| crystal | space group | system | method | result |
|---|---|---|---|---|
| trigonal Hf4AlN5 | No. 156 | (0001) facet | ML-r2SCAN meta-GGA | work function 4.29 eV |
| ScPtIrPa | F-43m | - | ML-r2SCAN meta-GGA | predicted band gap 0.00 eV |